Approximate values: calculated results with some random noise added.

In this work, the binding energy (positive if they attract) (between neutral defects) for the silicon–silicon complex (SiGe–SiGe) in germanium (Ge) at the approximate HSE level is about -0.3 eV.
For Ga at film void site 2 (neighbors Ti ×1, Ge ×5) in a-Ti0.50Ge0.50/Ge contact stack sample #1, the segregation energy from the bulk at the approximate r2SCAN (VASP, unrelaxed, k points: 4) level of theory is 1.2 eV.
Within approximate HSE, the metastable transition level above valence band (-2/-3) for the germanium–strontium complex (GeZr–SrZr) in monoclinic zirconium dioxide comes to 4.4 eV.
The approximate r²SCAN functional places the migration barrier (within the (0 0 1) plane) for vacancy-assisted diffusion of substitutional indium on beryllium sites in wurtzite beryllia (1- charge state) at 2.0 eV.
At the approximate dielectric-dependent hybrid + spin-orbit coupling level, the hole barrier from the first layer into the second for the La0.5Bi0.5InO3/Ba0.5Pb0.5ZrO3 heterojunction grown on Ba0.5Pb0.5ZrO3(001) is 0.15 eV.
Q: What is the approximate r2SCAN with HSE06 band edges electron barrier for a C49-TiSi2/ZnO(10-10) Schottky contact (remark: this method failed its lab check)? A: about -0.2 eV.
If approximate HSE06 + spin-orbit coupling is used for C for Ge in the film (site 3, with 5 Ti, 1 Ge and 1 Si as neighbours) at a contact of amorphous Ti0.50(Si,Ge)0.50 on Si0.5Ge0.5, sample 13, the resulting segregation energy from the bulk is -1.67 eV.
With exchange and correlation described by approximate r²SCAN, the segregation energy at the deepest site for Zn in Cu at 650 K is about -0.21 eV.
What does approximate dielectric-dependent hybrid + spin-orbit coupling give for the hole barrier from the first layer into the second of the β-Al1.25In0.25Ga0.5O3/β-AlGaO3 heterojunction grown on β-Al1.25In0.25Ga0.5O3(−201) (remark: this method failed a lab check: barrier for holes)? 0.08 eV.
Next is Be in place of Al or Ga at the interface of Al0.5Ga0.5As on GaAs(001) (1.56×10¹⁴ per cm²), where approximate r²SCAN puts the partition energy (inside Al0.5Ga0.5As less inside GaAs) at 0.06 eV.
Checked the approximate r2SCAN+rVV10 with HSE06 band edges conduction offset (film less substrate) for CdS(10-10) (P63mc) on top of CuInO2(01-12) (R-3m) and got about 0.3 eV.
The approximate PBE0 result for the transition level above valence band (-1/-3) of the magnesium–hydrogen complex (Mg_Si–H_i) in quartz (silicon dioxide) (P3221) (remark: Mg_Si–H_i(-3) is lower with its parts further apart; the host may rearrange around Mg_Si–H_i(-3); Mg_Si–H_i(-3) may not be converged) is 8.12 eV.
If approximate r²SCAN is used for a nitrogen substitutional on oxygen (NO) in α-quartz germania (P3121), the resulting transition level above valence band (0/-1) is 2.39 eV.
We consider aluminum occupying Ge or Si lattice sites at the interface of Si0.75Ge0.25 on (110)-oriented silicon (1.19 x 10^14 cm^-2) (remark: the alloy is an ordered stand-in), for which the approximate HSE segregation energy (from the interior of Si0.75Ge0.25) is about 0.05 eV.
Note on the nitrogen–phosphorus complex (NP–PIn) in indium(III) phosphide (InP): binding energy (positive if they attract) (N_P(0) + P_In(+2) → N_P–P_In(+2)) with approximate r²SCAN is about -0.10 eV.
Checked the approximate r2SCAN (VASP, relaxed) shift of the electron barrier for B_Si at the a-Ti0.50(Si,Ge)0.50/Si0.5Ge0.5 contact (sample 3, plane 4, site 1, neighbours: 1 Ge, 3 Si) and got about 0.7 eV.
